{"compound": "ZrCr2/BP(001) interface", "method": "ML-r2SCAN", "interfacial energy [J/m^2]": 0.5}
{"compound": "Ti2In5 on ZnTe(110)", "method": "ML-r2SCAN", "interfacial energy [J/m^2]": 0.7}